Surrogate-model predictions

Compound  Method  Remark  Interfacial work of separation [J m-2]
TiSi2(010) (Cmcm) on a cubic SnTe(100) substrate  ML-estimated r2SCAN+rVV10  this method failed a lab check: work of separation  1.6